Surrogate-model predictions

{"compound": "silicon", "system": "Bi_Si-Nb_Si complex", "method": "ML-estimated HSE06", "binding energy of the complex formed via Bi_Si(0) + Nb_Si(0) → Bi_Si–Nb_Si(0) [eV]": 0.53}
{"compound": "fluorite CaF2", "system": "nearest-neighbour pair of an interstitial Cu atom and interstitial C", "method": "estimated HSE06", "binding energy (positive if they attract) (C_i(-1) + Cu_i(0) → C_i–Cu_i(-1)) [eV]": 0.95}